Estimated by a model fitted to DFT

Q: What does ML-HSE06 give for a complex of Hf incorporated on the Si sublattice and the O interstitial in zinc-blende Si0.5Ge0.5 [F-43m, no. 216] (an ordered alloy)?
A: The complex binding energy ((Hf_{Si}–O_{i})^0 formed from Hf_{Si}^0 + O_{i}^0, isolated defects minus complex) is 0.41 eV.

Task: estimate the surrogate HSE06 result for As on Si's site next to S on C's site in 4H-SiC [P63mc] (remark: shallow levels aren't counted).
Answer: (3+/2+) charge transition level below the CBM 1.85 eV

Q: What does ML-predicted HSE06 give for Mg on Ga's site next to interstitial O in zinc-blende GaP [F-43m]?
A: The complex binding energy (neutral defects, isolated defects minus complex) is 0.29 eV.

Q: What does ML-r²SCAN give for N migration by the vacancy mechanism in Si [Fd-3m] (diamond-cubic, on Si's site, paired with a vacancy of Si, charge -2)?
A: The migration barrier is 2.37 eV.

Q: What does estimated HSE06 give for a complex of W incorporated on the Zn sublattice and the Fe interstitial in zinc-blende SZn (remark: shallow levels aren't counted)?
A: The (1+/0) charge transition level above the VBM is 2.12 eV.

Task: estimate the ML-estimated HSE06 result for diffusion of interstitial vanadium in zinc-blende TeZn (net charge 0).
Answer: migration barrier 1.09 eV

Q: What does ML-predicted r²SCAN give for In migration by the interstitial mechanism in SnO [P4/nmm] (tetragonal, charge +1)?
A: The migration barrier is 0.64 eV.

Q: What does surrogate r²SCAN give for As migration by the interstitial mechanism in HfO2 [Pca21] (polar orthorhombic, charge 0)?
A: The migration barrier is 1.08 eV.

Task: estimate the ML-HSE06 result for a complex of As incorporated on the O sublattice and Sc incorporated on the Si sublattice in alpha-quartz O2Si [P3221, no. 154] (remark: shallow levels aren't counted).
Answer: (4+/3+) charge transition level below the CBM 7.38 eV

Task: estimate the ML-estimated HSE06 result for a complex of a single vacancy and the Cl interstitial in Ge-I (remark: shallow levels aren't counted).
Answer: (0/1-) charge transition level below the CBM 0.55 eV

Q: What does estimated HSE06 give for O on S's site next to interstitial Fe in 2H-MoS2 [P63/mmc]?
A: The complex binding energy (EF at midgap, isolated defects minus complex) is 0.13 eV.

Q: What does ML-predicted HSE06 give for a complex of Ni incorporated on the Al sublattice and Y incorporated on the Al sublattice in theta-Al2O3 (remark: shallow levels aren't counted)?
A: The (2+/1+) charge transition level above the VBM is 0.02 eV.

Task: estimate the surrogate HSE06 result for Br on O's site next to Ta on Si's site in HfSiO4 [I41/amd] (remark: shallow levels aren't counted).
Answer: (3+/2+) charge transition level above the VBM 0.13 eV

Task: estimate the ML-r²SCAN result for diffusion of interstitial Ru in monoclinic O2Zr (triply positive).
Answer: migration barrier 3.21 eV

Task: estimate the surrogate r²SCAN result for Mo migration by the interstitial mechanism in Cu2O [Pn-3m] (cuprite, charge 0).
Answer: migration barrier 0.85 eV

Task: estimate the estimated HSE06 result for diffusion of interstitial vanadium in zinc-blende AsGa (triply positive).
Answer: migration barrier 1.34 eV

Q: What does estimated HSE06 give for P on C's site next to Zn on C's site in C [Fd-3m]?
A: The complex binding energy (EF at midgap, isolated defects minus complex) is 1.54 eV.

Q: What does estimated HSE06 give for C on O's site next to interstitial F in HfZrO4 [Pc] (an ordered alloy)?
A: The complex binding energy ((C_{O}–F_{i})^1+ formed from C_{O}^2+ + F_{i}^1-, isolated defects minus complex) is 1.69 eV.

Q: What does estimated r²SCAN give for B migration by the interstitial mechanism in In2O3 [Ia-3] (bixbyite, charge +1)?
A: The migration barrier is 1.63 eV.

Q: What does ML-estimated HSE06 give for Al on Ga's site next to Si on O's site in β-Ga2O3 [C2/m]?
A: The complex binding energy ((Al_{Ga}–Si_{O})^5+ formed from Al_{Ga}^0 + Si_{O}^5+, isolated defects minus complex) is 0.22 eV.

Task: estimate the ML-predicted HSE06 result for a complex of Be incorporated on the Si sublattice and C incorporated on the Si sublattice in β-N4Si3.
Answer: complex binding energy ((Be_{Si}–C_{Si})^4- formed from Be_{Si}^2- + C_{Si}^2-, isolated defects minus complex) -1.3 eV

Q: What does ML-HSE06 give for a complex of As incorporated on the N sublattice and the Ni interstitial in w-AlN (remark: shallow levels aren't counted)?
A: The (4+/3+) charge transition level above the VBM is 0.06 eV.

Task: estimate the ML-HSE06 result for a complex of C incorporated on the Te sublattice and the H interstitial in zinc-blende CdTe.
Answer: complex binding energy ((C_{Te}–H_{i})^1+ formed from C_{Te}^0 + H_{i}^1+, isolated defects minus complex) 1.4 eV

Task: estimate the ML-r²SCAN result for diffusion of the I_{O}-V_{O} complex in bixbyite O3Sc2 (triply positive).
Answer: migration barrier 2.3 eV

Task: estimate the estimated HSE06 result for a complex of Mg incorporated on the Ga sublattice and the H interstitial in wurtzite GaN [P63mc, no. 186].
Answer: complex binding energy ((Mg_{Ga}–H_{i})^0 formed from Mg_{Ga}^1- + H_{i}^1+, isolated defects minus complex) 1.12 eV

Task: estimate the ML-predicted HSE06 result for a complex of the Zn vacancy and the Li interstitial in wurtzite OZn [P63mc, no. 186] (remark: shallow levels aren't counted).
Answer: (1+/0) charge transition level above the VBM 0.08 eV

Q: What does ML-r²SCAN give for vacancy-mediated vanadium diffusion on the Pt sublattice in fcc Pt?
A: The migration barrier is 1.26 eV.

Q: What does ML-HSE06 give for N on B's site next to Si on B's site in h-BN [P63/mmc] (remark: shallow levels aren't counted)?
A: The (2+/1+) charge transition level above the VBM is 0.54 eV.

Q: What does ML-HSE06 give for a complex of Ag incorporated on the B sublattice and an As-on-B antisite defect in cubic AsB?
A: The complex binding energy ((Ag_{B}–As_{B})^0 formed from Ag_{B}^1- + As_{B}^1+, isolated defects minus complex) is 1.28 eV.

Task: estimate the ML-estimated HSE06 result for a complex of Sr incorporated on the Y sublattice and the O vacancy in cubic O3Y2 [Ia-3, no. 206] (remark: shallow levels aren't counted).
Answer: (0/1-) charge transition level above the VBM 4.62 eV

Task: estimate the estimated HSE06 result for a complex of N incorporated on the O sublattice and the K interstitial in anatase (O2Ti).
Answer: complex binding energy (neutral defects, isolated defects minus complex) 2.02 eV

Q: What does ML-estimated HSE06 give for a complex of Ag incorporated on the Ce sublattice and Ba incorporated on the Ce sublattice in fluorite CeO2 (remark: shallow levels aren't counted)?
A: The (0/1-) charge transition level above the VBM is 0.73 eV.